Estimates, from a fitted model

Columns: ML-estimated energy gap [eV]; ML-estimated enthalpy of formation from the elements [eV/atom]
Cs0.85Rb0.15Cl | 7.9 -2.29
CuAs2 | 1.0 -0.07
Ba2HfGeO6 | 5.0 -3.18
Nd2SiSe5 | 1.8 -1.58
ScCuCa0.027Sr0.003O2 | 4.0 -2.67
Re2SnO6 | 0.78 -1.70
Tm4Ti3Se6O6 (R-3) | 0.55 -2.69
CuP15 | 1.3 -0.06
Yb3.04Sc0.96O6 | 4.6 -3.82
Rb2Sr4Br6Cl2O7 | 4.2 -1.96
Zn4P2Br3 | 2.5 -0.78
Ga0.5In1.5O3 | 3.2 -2.00
La2V2I0.95Br0.05O9 | 3.5 -2.86
Na6Sr3As4Se0.48S15.52 | 2.6 -1.06
Fe0.57Zn0.43SiN2 | 2.7 -0.91
BaIn2SiSe6 (R3) | 2.4 -1.03